NaNi20Ir4 (R-3m, no. 166); ML-DFT-r2SCAN; imaginary relative permittivity (2nk) at 633 nm 25.0
Y6P5F (C2/m, no. 12); ML-r2SCAN+rVV10; imaginary relative permittivity (2nk) at 633 nm 3.1
Au3Mn (Pmmn); ML-DFT-r2SCAN; imaginary relative permittivity (2nk) at 633 nm 13.0
Sc3TaNb2C6 (C2/m, no. 12); ML-DFT-r2SCAN; imaginary relative permittivity (2nk) at 633 nm 15.8